{"formula": "Ta(110) on MoO₃(100)", "xc": "ML-r²SCAN+rVV10 with HSE06 band edges", "electron barrier [eV]": 0.3}
{"formula": "Ru(0001) on CaCO₃(101̄4)", "xc": "ML-r²SCAN+rVV10 with HSE06 band edges", "electron barrier [eV]": 3.6}
{"formula": "Pb(001) on YAlO₃(001)", "xc": "ML-r²SCAN+rVV10 with HSE06 band edges", "electron barrier [eV]": 3.5}
{"formula": "Cu(111) on NaF(001)", "xc": "ML-r²SCAN+rVV10 with HSE06 band edges", "electron barrier [eV]": 4.3}
{"formula": "Rh(001) on Y₂SiO₅(1̄11)", "xc": "ML-r²SCAN+rVV10 with HSE06 band edges", "electron barrier [eV]": 3.4}
{"formula": "Au(001) on Bi₂O₃(010)", "xc": "ML-r²SCAN+rVV10 with HSE06 band edges", "electron barrier [eV]": 1.7}
{"formula": "CoAl(110) on Li3PO4(010) (lithiophosphate structure)", "xc": "ML-r²SCAN+rVV10 with HSE06 band edges", "electron barrier [eV]": 4.2}
{"formula": "Mo(110) on KTaO₃(110)", "xc": "ML-r²SCAN+rVV10 with HSE06 band edges", "electron barrier [eV]": -0.3}